Estimates, from a fitted model

Columns: ML-estimated lattice part of the thermal conductivity [W/(m K)]; ML-estimated formation enthalpy [eV per atom]; ML-estimated rigidity modulus [GPa]; ML-estimated room-temperature thermal conductivity [W/(cm K)]; ML-estimated atomic volume [Å³]
Ca₁₄MnSb₁₁ | 1.03 -1.07 24.0 0.0127 29.7
ZrCo₀.₉₄SbIr₀.₀₆ (F4̄3m) | 11.2 -0.80 82 0.139 18.60
Sr₀.₀₂₈₈Eu₀.₉₃₁₂Fe₄Sb₁₁.₉₄ (Im3̄) | 1.63 -0.21 53 0.0180 22.6
Ag0.94InZn0.06Se2 | 0.450 -0.47 13.9 0.0083 27.0
V5InSe8 (C2/m) | 2.35 -0.85 36.6 0.0175 19.81
CeTaSb3 | 2.21 -0.70 38.3 0.0412 25.6
EuZn₅Sb₄ | 1.34 -0.36 19.2 0.0250 24.8
Fe₅B₂.₀₂Sb₀.₉₈ | 6.4 -0.18 82 0.102 10.99
NaAgTe (P21/c) | 0.426 -0.60 13.2 0.0056 25.7
W0.95Co0.05As2 (Pnnm) | 7.3 -0.14 95 0.081 16.87
NaSrPS₃ | 1.03 -1.35 16.9 0.0116 23.8
Fe₀.₁₄Cr₀.₈₆Sb₂ | 2.40 -0.09 49.5 0.0283 22.1
BiSiS3 | 1.80 -0.58 17.4 0.0114 23.7
Sr₃BAs₃ | 1.61 -0.92 21.1 0.0172 27.9
YbHgPb | 1.68 -0.50 19.4 0.126 26.8
OsZn3 (P42/mnm) | 3.06 -0.06 66 0.132 14.28
Sr₄GeAs₄ | 1.18 -1.08 25.1 0.0127 29.0
Bi₂IrTe | 2.16 -0.24 30.1 0.0204 26.8
CuNiS₂ | 6.1 -0.40 27.5 0.074 16.15
ScAgSe₂ | 0.84 -1.24 24.1 0.0108 22.1
Ba₀.₇₁Sr₄.₂₉Nb₄O₁₅ | 1.53 -3.21 62 0.0135 13.56
Ag₀.₆Cu₀.₄MgInSe₃ | 1.36 -0.79 16.2 0.0095 26.0
Ca₅Cu₂Sb₆ | 1.72 -0.80 25.9 0.096 27.5
Ca₅In₂Ge₆ | 1.79 -0.54 28.0 0.104 24.2